Estimated by a model fitted to DFT

a film of cubic ZrO2(110) on half-Heusler LiZnP(110) was studied in ML-estimated r2SCAN+rVV10, where its work of separation equals 1.11 J/m².

a film of body-centered tetragonal In(001) on CsCl-type HoHg(110) was studied in ML-estimated r2SCAN+rVV10, where its work of separation equals 1.66 J/m².

Within ML-estimated r2SCAN+rVV10, a film of trigonal Sb2Te(0001) on cubic YMg(100) is found to have a work of separation of 2.93 J/m².

a film of hexagonal Li3As(10-10) on trigonal HfSe2(0001) was studied in ML-estimated r2SCAN+rVV10, where its work of separation equals 0.44 J/m².

Within ML-estimated r2SCAN+rVV10, a film of hexagonal Hf5Si3(10-10) on tetragonal FePt(001) is found to have a work of separation of 5.2 J/m².

Within ML-estimated r2SCAN+rVV10, a film of double perovskite Ca3WO6(10-1) on sulvanite-type Cu3VSe4(110) is found to have a work of separation of 1.31 J/m².

Within ML-estimated r2SCAN+rVV10, a film of MAX-phase Ti2GaN(0001) on orthorhombic RuP2(010) (remark: this method failed a lab check: work of separation) is found to have a work of separation of 5.38 J/m².

Within ML-estimated r2SCAN+rVV10, Fe(110) on a B-ended aluminium diboride-structured VB2(0001) substrate (remark: this method has passed no lab check, and failed one on pairs that react) is found to have a work of separation of 5.06 J/m².